Q: What does ML-r2SCAN+rVV10 with HSE06 band edges give for P21/c Ag2SiS3(10-1) on Pnma SrZnO2(001)?
A: The conduction offset (film less substrate) is -0.2 eV.

Task: estimate the ML-r2SCAN+rVV10 result for K2RbAlAs2 [Ibam] (at 300 K).
Answer: frequency below which heat is carried (50%) 38 cm-1

Task: estimate the ML-DD-RSH-CAM result for the Vac_S defect in AgGaSeS [#24] (remark: further charges may be stable).
Answer: transition level below conduction band (0/-1) 0.4 eV

Task: estimate the ML-r2SCAN result for SrMg7InAg [Fmmm].
Answer: interband ε2 (5 eV) 1.5

Q: What does ML-r2SCAN give for CoCu5Pt6 [#71]?
A: The highest plasma frequency is 5.3 eV.

Task: estimate the ML-r2SCAN result for CaCrRhP2 [I-4m2].
Answer: bulk over shear modulus 1.5

Q: What does ML-r2SCAN give for RaCa2Sb2 [P-3m1]?
A: The r2SCAN gap without the coupling is 1.6 eV.

Task: estimate the ML-r2SCAN result for Ba2IrNi [#38].
Answer: estimated band gap with spin-orbit coupling 0.0 eV